non-crystalline Hf–Zr–Si–O–N (21.2 at.% Hf, 12.1 at.% Zr, 3.3 at.% Si, 43.7 at.% O and 19.7 at.% N) | ML-r2SCAN+rVV10 (remark: a learned potential made the glass) | gravimetric density: 7.9 g/cm3